ML-r²SCAN+rVV10 with HSE06 band edges predicts that a Cl dopant on a Se site in GeSiSe3 (C2/m, #12) (growth conditions giving the lowest defect formation energy) (remark: further charges may be stable) has a midgap formation energy of 0.96 eV.
an ML model of the study of a defect (r²SCAN, against HSE06's band edges) gives interstitial H in Sn3ZrO8 (Immm) (remark: further charges may be stable) a defect formation energy for a midgap Fermi level, minimized over the allowed atomic chemical potentials of -0.33 eV.
an ML model of the study of a defect (r²SCAN+rVV10, against HSE06's band edges) predicts that a Fe dopant on a Cd site in Cd3Se2S (P3m1, #156) (remark: further charges may be stable) has a defect formation energy for a midgap Fermi level, minimized over the allowed atomic chemical potentials of 0.24 eV.
an ML model of the study of a defect (r²SCAN, against HSE06's band edges, with one trapped carrier's self-interaction removed) predicts that a Na dopant on an Al site in InAl3As4 (P-43m, #215) (remark: further charges may be stable) has a defect formation energy for a midgap Fermi level, minimized over the allowed atomic chemical potentials of 1.81 eV.
ML-r²SCAN with HSE06 band edges gives a Mg-site vacancy in magnesium hexafluorostannate (R-3, #148) (growth conditions giving the lowest defect formation energy) (remark: further charges may be stable) a midgap formation energy of 2.01 eV.
ML-r²SCAN with HSE06 band edges predicts that Sb on In's site in InSbO4 (P21/c) (in the growth that favours it most) (remark: further charges may be stable) has a midgap formation energy of -2.05 eV.
an ML model of the study of a defect (r²SCAN, against HSE06's band edges) gives B on Si's site in Ac3Si6As11 (Pmmn) (remark: further charges may be stable) a defect formation energy for a midgap Fermi level, minimized over the allowed atomic chemical potentials of 0.88 eV.
ML-r²SCAN with HSE06 band edges predicts that interstitial H in Zn3TeS2 (Cc) (in the growth that favours it most) (remark: further charges may be stable) has a midgap formation energy of 2.06 eV.
ML-r²SCAN+rVV10 with HSE06 band edges gives a S-site vacancy in Mg3Se2S (Cc, #9) (growth conditions giving the lowest defect formation energy) (remark: further charges may be stable) a midgap formation energy of 1.32 eV.
ML-r²SCAN with HSE06 band edges predicts that antisite Ti on the La sublattice in La2Ti2SiO9 (P2_1/c, #14) (growth conditions giving the lowest defect formation energy) (remark: further charges may be stable) has a midgap formation energy of 0.52 eV.
ML-r²SCAN with HSE06 band edges predicts that a N dopant on an O site in X1 phase yttrium orthosilicate (growth conditions giving the lowest defect formation energy) (remark: further charges may be stable) has a midgap formation energy of 1.29 eV.
ML-r²SCAN with HSE06 band edges gives Al on Mg's site in Cu2MgPbS4 (I-42m) (in the growth that favours it most) (remark: further charges may be stable) a midgap formation energy of 0.07 eV.
ML-r²SCAN+rVV10 with HSE06 band edges predicts that Ir on Hg's site in MgHg3Te4 (P-43m) (in the growth that favours it most) (remark: further charges may be stable) has a midgap formation energy of 1.94 eV.
ML-r²SCAN with HSE06 band edges predicts that an O-site vacancy in CaTiGeO5 (C2/c, #15) (growth conditions giving the lowest defect formation energy) (remark: further charges may be stable) has a midgap formation energy of -0.73 eV.
ML-r²SCAN+rVV10 with HSE06 band edges gives a Sb dopant on a Te site in magnesium telluride (P6_3/mmc, #194) (growth conditions giving the lowest defect formation energy) (remark: further charges may be stable) a midgap formation energy of 0.71 eV.
ML-r²SCAN+rVV10 with HSE06 band edges gives the Zn interstitial in K3NbSe4 (Pnma, #62) (growth conditions giving the lowest defect formation energy) (remark: further charges may be stable) a midgap formation energy of 1.77 eV.
ML-r²SCAN with HSE06 band edges gives F on O's site in InPO4 (Cmcm) (in the growth that favours it most) (remark: further charges may be stable) a midgap formation energy of -0.27 eV.
ML-r²SCAN with HSE06 band edges predicts that the H interstitial in In3LaN4 (Cm, #8) (growth conditions giving the lowest defect formation energy) (remark: further charges may be stable) has a midgap formation energy of -0.21 eV.
ML-r²SCAN+rVV10 with HSE06 band edges predicts that a N dopant on a Se site in silicon diselenide (Ibam, #72) (growth conditions giving the lowest defect formation energy) (remark: further charges may be stable) has a midgap formation energy of 2.34 eV.
ML-r²SCAN with HSE06 band edges gives interstitial H in YSi3N5 (P212121) (in the growth that favours it most) (remark: further charges may be stable) a midgap formation energy of 1.27 eV.
ML-r²SCAN with HSE06 band edges gives an O-site vacancy in Ag2GaAlO4 (I-4, #82) (growth conditions giving the lowest defect formation energy) (remark: further charges may be stable) a midgap formation energy of 2.37 eV.
ML-r²SCAN with HSE06 band edges gives the H interstitial in magnesium metagermanate (Cmcm, #63) (growth conditions giving the lowest defect formation energy) (remark: further charges may be stable) a midgap formation energy of 0.58 eV.
ML-r²SCAN with HSE06 band edges predicts that S vacancy in H3PSe3S (Cm) (in the growth that favours it most) (remark: further charges may be stable) has a midgap formation energy of 0.82 eV.
an ML model of the study of a defect (r²SCAN, against HSE06's band edges) gives Hf on Bi's site in Bi2(SeO3)2(SeO4) (C2/c) (remark: further charges may be stable) a defect formation energy for a midgap Fermi level, minimized over the allowed atomic chemical potentials of 1.51 eV.